Neural-network predictions for known or invented materials:

| Crystal | Space group | Case | Method | Ionization potential [eV] |
|---|---|---|---|---|
| monoclinic Ba3PdIrO6 | C2/c | (111) slab, from the bulk band edges | ML-r²SCAN | 2.4 |
| GaAlTiO5 | Amm2 | (001) surface, from the bulk band edges | ML-HSE | 7.9 |
| rhombohedral lithium hexafluoroniobate | R-3 | (0001) slab, from the bulk band edges | ML-HSE | 12.0 |
| C2H5NiBr3O5S | P-1 | (2-10) surface, from the bulk band edges | ML-HSE | 7.4 |
| tetragonal Ba4CdF10 | I4/m | (210) slab, from the bulk band edges | ML-r²SCAN | 7.4 |
| SbAsTe2Se | P3m1 | (11-21) surface, from the bulk band edges | ML-HSE | 5.0 |
| orthorhombic SrV3NSe4 | Amm2 | (010) slab, from the bulk band edges | ML-HSE | 4.8 |
| cubic Zn4B6O12Te | I-43m | (411) slab, from the bulk band edges | ML-r²SCAN+rVV10 | 7.4 |
| trigonal InGeO4 | P-3m1 | (10-12) slab, from the bulk band edges | ML-r²SCAN+U | 7.7 |
| cubic Mn3NbS4 | P-43m | (110) slab, from the bulk band edges | ML-r²SCAN | 4.9 |
| monoclinic AgPdF6 | Cc | (33-1) slab, from the bulk band edges | ML-HSE | 10.0 |
| C4H7InO5 | Cmcm | (010) surface, from the bulk band edges | ML-HSE | 7.2 |
| trigonal barium tetragermanate | P321 | (10-10) slab, from the bulk band edges | ML-r²SCAN | 8.4 |
| chalcopyrite magnesium germanium diarsenide | - | (001) slab, from the bulk band edges | ML-r²SCAN+rVV10 | 5.3 |
| tetragonal ordered MgTe0.5Se0.5 | I-42d | (110) slab, from the bulk band edges | ML-r²SCAN+rVV10 | 6.2 |
| monoclinic Sr2Ni3S8 | C2/m | (101) slab, from the bulk band edges | ML-r²SCAN+U | 5.1 |
| hexagonal SrHfN2 | P6_3/mmc | (0001) slab, from the bulk band edges | ML-r²SCAN | 1.8 |
| rhombohedral LaAu3F12 | R-3c | (10-11) slab, from the bulk band edges | ML-HSE | 10.4 |
| tetragonal PtSnO4 | I4_1md | (100) slab, from the bulk band edges | ML-HSE | 8.2 |
| monoclinic Mg2VN3 | Cc | (010) slab, from the bulk band edges | ML-r²SCAN | 4.7 |
| C8H16N2O4 | P21 | (001) surface, from the bulk band edges | ML-HSE | 6.7 |
| monoclinic bismuth(III) selenite | P2_1/c | (11-3) slab, from the bulk band edges | ML-r²SCAN+rVV10 | 6.7 |
| monoclinic SbCuMgTe3 | P2_1/m | (001) slab, from the bulk band edges | ML-r²SCAN | 4.8 |
| rhombohedral CsB4O6 | R-3c | (0001) slab, from the bulk band edges | ML-HSE | 5.1 |